Surrogate-model predictions for materials that may not exist (not first-principles results).

At the ML-r2SCAN level, SrTiGe3O9 (P-6c2) shows a largest effective e31 of a substrate-clamped film of 0.071 C/m2.
According to ML-r2SCAN, Mn₃ZnO₄ (No. 8) has a largest effective e31 of a substrate-clamped film of 1.13 C/m2.
At the ML-r2SCAN+rVV10 and r2SCAN level, CaAu2GeSeTe3 (P1) shows a largest effective e31 of a substrate-clamped film of 0.80 C/m2.
According to ML-r2SCAN+rVV10 and r2SCAN, GeP₂S₆ (No. 146) has a largest effective e31 of a substrate-clamped film of 0.245 C/m2.
At the ML-r2SCAN and HSE06 level, GdSc₂CrO₆ (No. 1) shows a largest effective e31 of a substrate-clamped film of 0.62 C/m2.
At the ML-r2SCAN level, MgB₂S₄ (No. 9) shows a largest effective e31 of a substrate-clamped film of 0.51 C/m2.
According to ML-r2SCAN+rVV10 and r2SCAN, BaCaMgSbAs (Cmc21) has a largest effective e31 of a substrate-clamped film of 0.53 C/m2.
According to ML-r2SCAN, GaScP2 (I-42d) has a largest effective e31 of a substrate-clamped film of 0.209 C/m2.
At the ML-r2SCAN level, Pr2Be2GeO7 (P-421m) shows a largest effective e31 of a substrate-clamped film of 0.244 C/m2.
At the ML-r2SCAN level, Cu4Ga3AlS8 (P1) shows a largest effective e31 of a substrate-clamped film of 0.082 C/m2.
According to ML-r2SCAN+rVV10 and r2SCAN, Ga₂SiSe (No. 122) has a largest effective e31 of a substrate-clamped film of 0.41 C/m2.
According to ML-r2SCAN+rVV10 and r2SCAN, CaCd₂OS₂ (No. 36) has a largest effective e31 of a substrate-clamped film of 0.87 C/m2.
According to ML-r2SCAN+rVV10 and r2SCAN, Zn₂SeS (No. 122) has a largest effective e31 of a substrate-clamped film of 0.045 C/m2.
At the ML-r2SCAN+rVV10 and r2SCAN level, Ca₂CdHg₂Te₅ (No. 119) shows a largest effective e31 of a substrate-clamped film of 0.256 C/m2.
At the ML-r2SCAN level, Sc2Al3Ga5N10 (P21) shows a largest effective e31 of a substrate-clamped film of 0.80 C/m2.
At the ML-r2SCAN level, copper titanate (No. 161) shows a largest effective e31 of a substrate-clamped film of 2.41 C/m2.
According to ML-r2SCAN, Ag₃NbTe₃S (No. 160) has a largest effective e31 of a substrate-clamped film of 0.135 C/m2.
At the ML-r2SCAN+rVV10 and r2SCAN level, Mg₃Y₂Se₆ (No. 111) shows a largest effective e31 of a substrate-clamped film of 0.225 C/m2.
According to ML-r2SCAN, Ca₂Ti₅N₈ (No. 9) has a largest effective e31 of a substrate-clamped film of 1.57 C/m2.
At the ML-r2SCAN level, Ag₃USe₄ (No. 215) shows a largest effective e31 of a substrate-clamped film of 0.191 C/m2.
According to ML-r2SCAN, BiIrF₈ (No. 187) has a largest effective e31 of a substrate-clamped film of 0.302 C/m2.
According to ML-r2SCAN and HSE06, Y3MnAlSe7 (P63) has a largest effective e31 of a substrate-clamped film of 0.51 C/m2.
At the ML-r2SCAN and HSE06 level, La₂BiAs₃O₁₂ (No. 5) shows a largest effective e31 of a substrate-clamped film of 1.17 C/m2.
According to ML-r2SCAN, CuGeO₂ (No. 33) has a largest effective e31 of a substrate-clamped film of 0.72 C/m2.
According to ML-r2SCAN and HSE06, CaPtIrO₆ (No. 149) has a largest effective e31 of a substrate-clamped film of 0.351 C/m2.
At the ML-r2SCAN+U and HSE06 level, Mg₂FeVO₆ (No. 146) shows a largest effective e31 of a substrate-clamped film of 2.11 C/m2.
According to ML-r2SCAN+U and HSE06, HfPSi2O7 (C2) has a largest effective e31 of a substrate-clamped film of 0.75 C/m2.
At the ML-r2SCAN+rVV10 and r2SCAN level, SrAu₂GeSeS₃ (No. 1) shows a largest effective e31 of a substrate-clamped film of 0.66 C/m2.
At the ML-r2SCAN and HSE06 level, SrO₃ (No. 44) shows a largest effective e31 of a substrate-clamped film of 0.93 C/m2.
According to ML-r2SCAN+rVV10 and r2SCAN, CdZn₂Te₃ (No. 9) has a largest effective e31 of a substrate-clamped film of 0.039 C/m2.
At the ML-r2SCAN level, Sr₂Sn₅N₈ (No. 9) shows a largest effective e31 of a substrate-clamped film of 0.71 C/m2.
At the ML-r2SCAN and HSE06 level, Cu₂NbSe₃(PSe₄) (No. 4) shows a largest effective e31 of a substrate-clamped film of 0.144 C/m2.